Properties predicted by machine learning for known or invented materials:

Compound	Space group	Theory	Estimated electronic band gap [eV]
Hg3UTe2Br6	C2/m, no. 12	ML-HSE06	2.48
NaHg2Br5	Cmcm	ML-HSE06	2.42
AcCuTh2N4	Cmcm	ML-HSE06	1.53
Sb8Hg4NiGe3O16	P1	ML-HSE06	1.46
In3AsTe3	Pmm2	ML-HSE06	0.55
SnVO3F	C2/c	ML-HSE06	2.61
RbTl(SO4)2	R-3	ML-HSE06	4.07
cadmium(II) bromide	P6_3mc, no. 186	ML-HSE06	4.02
K2Si2C12O12·2H2O	P2_1/c, no. 14	ML-HSE06	3.53
Mo6C3Cl5	C2/m, no. 12	ML-HSE06	0.00
LaOS	I4/mmm, no. 139	ML-evGW0	3.57
Sr6Bi2B4O15	Cc, no. 9	ML-HSE06	4.32
AGSe	P2/m, no. 10	ML-HSE06	0.72
Th7Mn12	P-6	ML-HSE06	0.00
Li4SeF2	I4/mmm, no. 139	ML-HSE06	4.59
calcium sodium phosphate	Pnma, no. 62	ML-DD-r2SCANH with spin-orbit coupling	9.26
Ta3Au4Sn4	I-42m, no. 121	ML-HSE06	0.65
ZnSnSe2O8	P-1, no. 2	ML-GW (G0W0@r2SCAN)	5.11
GeSi7C8	P6_3mc, no. 186	ML-HSE06	3.13
In2HfTeO8	Cmmm, no. 65	ML-HSE06	3.16
Rb2BaUTe4	P2/m, no. 10	ML-HSE06	1.69
Tl2SiO3	Cmc21	ML-DD-r2SCANH with spin-orbit coupling	3.51
Sr3YInSb4	Pmn21	ML-HSE06	0.59
La3CrS6	Pnnm, no. 58	ML-HSE06	1.15